hexagonal CaGaGe (0001) surface (space group P6_3/mmc, no. 194) | ML-r²SCAN | specific surface energy 0.89 J/m2
triclinic Li4Mn3O7 (space group P-1, no. 2) | ML-r2SCAN+U (remark: without LO-TO splitting) | maximum zone-center phonon frequency (no LO-TO splitting) 657 1/cm
largely disordered Al3Sc on amorphous HfO2 with 2 O/nm² between them | ML-r²SCAN (remark: a learned potential made the glass; this method failed a lab check) | effective work function 3.55 eV
trigonal HgTiN (space group P-3m1, no. 164) | ML-r2SCAN+rVV10, from the Fermi surface | direction-averaged plasma frequency 4.63 eV
amorphous B43Si40Ge17 oxide | ML-r2SCAN+rVV10 (remark: a learned potential made the glass) | E_form -2.56 eV per atom
rhombohedral CdLuAsS (space group R3m, no. 160) | ML-r2SCAN+rVV10 | CBM effective mass 0.36 m_e
HfB2O5 (space group C2/c), (100) surface | ML-r²SCAN | VBM depth below vacuum 7.60 eV
triclinic Ba3LiTe2PO10 (space group P-1, no. 2), evaluated at temperature T = 300 K | ML-r²SCAN | κ_lat without phonon-isotope scattering 1.04 W m-1 K-1
orthorhombic HfV5Mo6 (space group Immm, no. 71) | ML-r²SCAN | predicted band gap Eg 0.00 eV
NdTa26N27 (space group Fm-3m) | ML-r²SCAN | shear modulus 148 GPa
amorphous SnO2-ZrO2-Ga2O3 (35.2 mol% ZrO2 and 3.6 mol% Ga2O3, balance SnO2) | ML-r²SCAN (remark: a learned potential made the glass) | static k value 16.5
Ba2Sr(BO3)2 (space group C2/m), Ba vacancy, in the growth that favours it most | ML-r2SCAN with HSE06 band edges (remark: further charges may be stable) | defect formation energy at mid-gap -0.01 eV
LiTl2AgSe2 (space group P-1) | ML-r2SCAN+rVV10 | ΔHf -0.57 eV per atom
triclinic ordered Sn0.875Si0.125O5S (1-10) surface (space group P-1, no. 2) | ML-r²SCAN | specific surface energy 0.65 J/m2
monolayer MoSSe (S side down) on graphite | ML-r2SCAN+rVV10 with HSE06 band edges (remark: this method failed a lab check) | Ec − EF at the interface 0.21 eV
orthorhombic ordered Hg0.75Cd0.25S (space group Pmn2_1, no. 31), point defect Li_Hg | ML-r2SCAN+rVV10 with HSE06 band edges (remark: further charges may be stable) | (0/-) defect level above the top of the valence band 0.02 eV